{"formula": "C29H20CoN2O3Sb", "sg": "#5", "xc": "ML-r2SCAN+rVV10 shifted to the HSE06 gap", "ideal solar cell efficiency for a 0.5 μm thick absorber with direct absorption only [%]": 0.2}
{"formula": "V3Mo5Ni2", "sg": "#123", "xc": "ML-r²SCAN", "absolute value of the spin polarization at EF [%]": 2.2}